Machine-learning estimates, not calculations

[ML-r2SCAN+rVV10] Ga(010)/KBr(110) interface (remark: this method failed a lab check: a work of adhesion's change between two substrates): work of separation = 0.4 J/m²
[ML-r2SCAN+rVV10] bcc Ra(110) on top of tetragonal BaWO4(112) (remark: this method failed a lab check: work of separation): work of separation = 0.6 J/m²
[ML-r2SCAN+rVV10] rock-salt TbN(100) on top of orthorhombic BaZnF4(010): work of separation = 0.7 J/m²
[ML-r2SCAN+rVV10] I4/mmm Ba2SnO4(001) on P-62m CaAgAs(10-10): work of separation = 1 J/m²
[ML-r2SCAN+rVV10] tetragonal Hf3Ge2(111) on top of cubic LiBr(100) (remark: this method failed a lab check: work of separation): work of separation = 0.6 J/m²
[ML-r2SCAN+rVV10] V(110)/OsB2(110) interface (remark: this method has passed no lab check, and failed one on pairs that react): work of separation = 5.4 J/m²
[ML-r2SCAN+rVV10] hexagonal NiAs(10-10) on top of cubic FeCo(110): work of separation = 2.8 J/m²
[ML-r2SCAN+rVV10] cubic VN(100) on top of trigonal Te(10-10) (remark: this method failed a lab check: work of separation): work of separation = 0.7 J/m²
[ML-r2SCAN+rVV10] orthorhombic InS(100) on top of tetragonal Bi2OS2(001): work of separation = 0.3 J/m²
[ML-r2SCAN+rVV10] tetragonal Nb5Se4(110) on top of orthorhombic CaBr2(100) (remark: this method failed a lab check: work of separation): work of separation = 0.6 J/m²
[ML-r2SCAN+rVV10] hexagonal MoC(10-10) on top of fcc Al(110): work of separation = 3.7 J/m²
[ML-r2SCAN+rVV10] Pt3Sn(111)/TaB(111) interface (remark: this method has passed no lab check, and failed one on pairs that react): work of separation = 3.9 J/m²